{"compound": "NbFeGe", "space_group": "P-62m", "system": "neutral Ge vacancy, Ge-rich", "method": "ML-r2SCAN meta-GGA", "defect formation enthalpy ΔHf [eV]": 2.36}
{"compound": "ordered Hf0.5Zr0.25Ti0.25N", "space_group": "R-3m, #166", "system": "(10-14) surface plane", "method": "ML-r2SCAN meta-GGA", "E_surf [J/m2]": 1.62}
{"compound": "Rb2W2O3(O2)4·3H2O", "space_group": "P-1", "method": "ML-HSE06 hybrid DFT", "predicted band gap Eg [eV]": 4.67}
{"compound": "P-3m1 MgI2(0001) on Pmn21 Cu2CdGeS4(110)", "method": "ML-r²SCAN+rVV10 with HSE06 band edges", "valence band offset ΔEv (positive if lower in Cu2CdGeS4) [eV]": -1.26}
{"compound": "Ge40Se31Te29 glass", "method": "ML-r²SCAN+rVV10", "remark": "a learned potential made the glass", "ρ [g/cm^3]": 4.95}
{"compound": "lanthanum tetraphosphate (La2P4O13)", "space_group": "P-3m1, #164", "method": "ML-r2SCAN meta-GGA", "formation energy per atom [eV per atom]": -2.90}
{"compound": "ErCd2In3Te2Se6", "space_group": "P21/m, #11", "system": "tellurium-on-selenium antisite, at the chemical potential limit most favorable to the defect", "method": "ML-r²SCAN+rVV10 with HSE06 band edges", "remark": "further charges may be stable", "defect formation energy with EF halfway between the VBM and CBM [eV]": 0.01}
{"compound": "CsHoZnTe3", "space_group": "Cmcm", "system": "Mg on Ho's site", "method": "ML-r²SCAN+rVV10 with HSE06 band edges", "remark": "further charges may be stable; 4f levels left out", "(0/−) defect level above the top of the valence band [eV]": 0.26}
{"compound": "(Ac,Al)Ox-inserted amorphous SiO2/HfO2 (inserted cations: 75% Ac, 25% Al)", "method": "ML-r2SCAN meta-GGA", "remark": "a learned potential made the glass; this method failed a lab check; the HfO2 is largely crystalline", "threshold voltage shift [V]": -0.480}
{"compound": "WS2 monolayer contacted by Cu3Au(111)", "method": "ML-r²SCAN+rVV10 with HSE06 band edges", "remark": "this method failed a lab check", "electron injection barrier [eV]": 0.60}
{"compound": "antiferroelectric orthorhombic lead hafnate", "system": "single Pb ↔ Hf site swap, charge: 0", "method": "ML-r2SCAN meta-GGA", "energy required to interchange two atoms on nearby lattice sites [eV]": 2.83}
{"compound": "NbOIBr2", "space_group": "C2", "system": "Se on Br's site", "method": "an ML model of the study of a defect (r²SCAN, against HSE06's band edges)", "remark": "further charges may be stable", "energy of formation of the defect with the Fermi energy at the gap centre, in the growth limit that favours it [eV]": 1.13}
{"compound": "Ca2RhZn3", "space_group": "P4mm", "method": "ML-r2SCAN meta-GGA", "electron-phonon resistivity at 300 K [μΩ cm]": 19.3}
{"compound": "Zr2Si/AlP(110) contact", "method": "ML-r²SCAN with HSE06 band edges", "remark": "this method failed a lab check", "electron injection barrier [eV]": 0.53}
{"compound": "SrAg(SeO3)2", "space_group": "C2/c, #15", "method": "ML-HSE06 hybrid DFT", "predicted band gap Eg [eV]": 2.10}
{"compound": "Sc5In2O2", "space_group": "Imma", "method": "ML-r2SCAN meta-GGA", "predicted band gap Eg [eV]": 0.00}
{"compound": "CsLi3TeSe3O8", "space_group": "P2/c", "method": "ML-HSE06 hybrid DFT", "predicted band gap Eg [eV]": 4.69}
{"compound": "CsLaS2", "space_group": "R-3m, #166", "method": "ML-r²SCAN+rVV10", "average electron effective mass [mₑ]": 0.58}
{"compound": "Si0.76Bi0.24OxNy glass (N/(N+O) = 0.36)", "method": "ML-r²SCAN+rVV10", "remark": "a learned potential made the glass", "formation energy [eV per atom]": -1.95}
{"compound": "BaLu2O4", "space_group": "Pnma, #62", "method": "ML-r²SCAN+rVV10", "formation energy per atom [eV per atom]": -3.65}
{"compound": "Pb2YInS5", "space_group": "Cmc21, #36", "method": "ML-r2SCAN meta-GGA", "remark": "without LO-TO splitting", "highest optical phonon frequency at Γ [1/cm]": 335}
{"compound": "NaMnAsF6", "space_group": "I-42d, #122", "method": "ML-r²SCAN+rVV10", "average linear thermal expansivity at T = 300 K [ppm/°C]": 25.9}
{"compound": "PS2", "space_group": "Pnma, #62", "method": "ML-r²SCAN+U", "B0 [GPa]": 13.8}
{"compound": "Ba2ZnTeSe5", "space_group": "Cmc21, #36", "method": "ML-r²SCAN+rVV10", "average electron effective mass [mₑ]": 0.31}
{"compound": "Al7BN8", "space_group": "P3m1, #156", "method": "ML-r2SCAN meta-GGA", "ε(0)": 9.3}
{"compound": "Ba on GaN(000-1)", "method": "ML-r²SCAN with HSE06 band edges", "remark": "this method failed a lab check", "electron injection barrier [eV]": 1.79}
{"compound": "Mg4Mn3Be2Te9", "space_group": "Cc, #9", "system": "(010) surface plane", "method": "ML-r²SCAN+rVV10", "VBM depth below vacuum [eV]": 5.67}
{"compound": "Ba2CeO4", "space_group": "Pbam", "method": "ML-r2SCAN meta-GGA", "high-frequency dielectric constant ε∞": 4.18}
{"compound": "amorphous Ge12Te69Se19", "method": "ML-r²SCAN+rVV10", "remark": "a learned potential made the glass", "formation energy [eV per atom]": 0.05}
{"compound": "titanium dioxide (TiO2)", "space_group": "I41/amd, #141", "system": "indium-for-titanium substitution", "method": "ML-HSE06 hybrid DFT", "remark": "further charges may be stable", "(0/−) defect level above the top of the valence band [eV]": 0.56}
{"compound": "LiTlZn3SiSe6", "space_group": "Pnma, #62", "method": "ML-HSE06 hybrid DFT", "predicted band gap Eg [eV]": 2.79}
{"compound": "Ba2In7", "space_group": "P-3m1", "system": "(0001) surface", "method": "ML-r2SCAN meta-GGA", "work function [eV]": 2.93}